AuSi$_{2}$ (gold silicide) (space group Fm$\bar{3}$m, #225), Si–Au antisite pair, charge: 0; ML-DFT-r2SCAN; formation energy of a pair of neighbouring anti-site defects: 0.93 eV
Ca2PbN2 (space group P42/mbc), Ca and Pb on each other's sites, charge: 0; ML-DFT-r2SCAN; formation energy of a pair of neighbouring anti-site defects: 1.83 eV
ScIr$_{3}$B (scandium iridium boride) (space group Pm$\bar{3}$m, #221), Ir–Sc antisite pair, charge: 0; ML-DFT-r2SCAN; formation energy of a pair of neighbouring anti-site defects: 4.59 eV
Sc$_{4}$InAl$_{3}$ intermetallic (space group Pmma, #51), Al–In antisite pair, charge: 0; ML-DFT-r2SCAN; formation energy of a pair of neighbouring anti-site defects: -0.05 eV
Mg$_{8}$Co$_{2}$CuNi$_{7}$O$_{6}$ (space group Pc, #7), Co–Ni antisite pair, charge: 0; ML-r2SCAN+U; formation energy of a pair of neighbouring anti-site defects: -0.14 eV
Zn12GeSi5O24 (space group P1), Ge and Si on each other's sites, charge: 0; ML-DFT-r2SCAN; formation energy of a pair of neighbouring anti-site defects: 0.03 eV
BaNiIrSi$_{2}$ (barium nickel iridium silicide) (space group I$\bar{4}$m2, #119), Ir–Ba antisite pair, charge: 0; ML-DFT-r2SCAN; formation energy of a pair of neighbouring anti-site defects: 5.62 eV
Mg$_{14}$MnBi intermetallic (space group P$\bar{6}$m2, #187), Mg–Mn antisite pair, charge: 0; ML-DFT-r2SCAN; formation energy of a pair of neighbouring anti-site defects: -0.03 eV
ScHfGaGe$_{3}$ (scandium hafnium gallium germanide) (space group Amm2, #38), Ga–Hf antisite pair, charge: 0; ML-DFT-r2SCAN; formation energy of a pair of neighbouring anti-site defects: 1.81 eV
CuZn intermetallic (space group Cmcm, #63), Cu–Zn antisite pair, charge: 0; ML-DFT-r2SCAN; formation energy of a pair of neighbouring anti-site defects: 0.21 eV
B$_{4}$C (space group Cm, #8), B–C antisite pair, charge: 0; ML-DFT-r2SCAN; formation energy of a pair of neighbouring anti-site defects: 0.15 eV
Sc$_{3}$PtBe$_{3}$ intermetallic (space group Pnma, #62), Pt–Be antisite pair, charge: 0; ML-DFT-r2SCAN; formation energy of a pair of neighbouring anti-site defects: 0.90 eV
Pt$_{3}$AsSe$_{4}$ (space group I$\bar{4}$2m, #121), As–Pt antisite pair, charge: 0; ML-DFT-r2SCAN; formation energy of a pair of neighbouring anti-site defects: 1.27 eV
CoAuF$_{6}$ (cobalt gold fluoride) (space group R$\bar{3}$, #148), Au–Co antisite pair, charge: 0; ML-DFT-r2SCAN; formation energy of a pair of neighbouring anti-site defects: 1.46 eV
KPd$_{3}$Te$_{4}$ (potassium palladium telluride) (space group P$\bar{3}$m1, #164), K–Pd antisite pair, charge: 0; ML-r2SCAN+rVV10; formation energy of a pair of neighbouring anti-site defects: 2.35 eV
Zr$_{2}$TiO$_{6}$ (zirconium titanium oxide) (space group P$\bar{6}$2m, #189), Zr–Ti antisite pair, charge: 0; ML-DFT-r2SCAN; formation energy of a pair of neighbouring anti-site defects: 0.58 eV
KPa$_{2}$P$_{3}$ (potassium protactinium phosphide) (space group P$\bar{3}$m1, #164), P–Pa antisite pair, charge: 0; ML-DFT-r2SCAN; formation energy of a pair of neighbouring anti-site defects: 5.15 eV
SrRe9Mo3Pd2 (space group P63/mmc), Mo and Re on each other's sites, charge: 0; ML-DFT-r2SCAN; formation energy of a pair of neighbouring anti-site defects: -0.18 eV
CaZnO$_{2}$ (calcium zinc oxide) (space group Pmc2$_{1}$, #26), Ca–Zn antisite pair, charge: 0; ML-DFT-r2SCAN; formation energy of a pair of neighbouring anti-site defects: 0.51 eV
AgMn2Te4 (space group Fd-3m), Ag and Mn on each other's sites, charge: 0; ML-r2SCAN+rVV10; formation energy of a pair of neighbouring anti-site defects: 0.60 eV
Nb5Ga3 (space group I4/mcm), Ga and Nb on each other's sites, charge: 0; ML-DFT-r2SCAN; formation energy of a pair of neighbouring anti-site defects: 2.24 eV
Hf$_{12}$ZrN$_{7}$ (hafnium zirconium nitride) (space group R$\bar{3}$, #148), Hf–Zr antisite pair, charge: 0; ML-DFT-r2SCAN; formation energy of a pair of neighbouring anti-site defects: -0.09 eV
Sr$_{2}$InGeS$_{5}$ (space group Cmc2$_{1}$, #36), Ge–In antisite pair, charge: 0; ML-DFT-r2SCAN; formation energy of a pair of neighbouring anti-site defects: 0.52 eV
NbSi$_{2}$ (niobium silicide) (space group P6$_{2}$22, #180), Nb–Si antisite pair, charge: 0; ML-DFT-r2SCAN; formation energy of a pair of neighbouring anti-site defects: 4.88 eV